Estimates, from a fitted model

Columns: ML-estimated energy of formation [eV/atom]; ML-estimated volume per atom [Å³ per atom]; ML-estimated Debye temperature Θ_D [K]
Rb2O5 = -0.81 19.68 186
MgN2 = -0.31 11.36 573
Sr3Fe2SiO7 = -2.76 13.61 405
Ge2Sb2S5 (space group P-3m1) = -0.34 23.3 240
KIO2Cl2 = -1.02 23.5 163
Y3Si = -0.55 27.3 296
Tl(RbTe)2 = -0.84 41.7 116
Bi3Rh = -0.16 26.8 141
Ge4Sb2Te7 = -0.19 28.7 194
Te0.995S0.005 = -0.02 34.1 151
SrCl2O6 = -0.87 15.37 269
SnAgBr3 = -0.71 29.9 121
La4Se2Ge2S10W = -1.56 23.6 251
YAu2 = -0.81 20.3 234
Mo1.73Pt0.27 (space group Pmma) = -0.06 15.44 397
Re3O = -0.35 12.75 375
CaNb2V2O11 = -2.78 14.15 440
IrS1.6745Te0.2955 = -0.47 17.97 288
Li4SO5 = -2.25 10.14 564
EuIn = -0.58 31.2 172
LiYZrF8 = -4.00 12.76 389
Fe2Se3 = -0.35 18.20 214
Cs8Ca6Pb5O20 = -1.95 18.82 252
AlFe9La2 = -0.08 15.85 305
YbO2 (space group I4/mmm, no. 139) = -3.12 11.89 394
SiSe5S3 = -0.19 27.3 158
ZnP = -0.30 17.48 380
YbAs2Al = -0.97 22.3 244
PrBeFeTeSe3 = -1.09 23.6 223
MnCuAs2 (space group Cmcm, no. 63) = -0.19 16.37 284
NbGe3 = -0.30 16.68 445
SrTi4Co3O12 = -2.73 10.45 604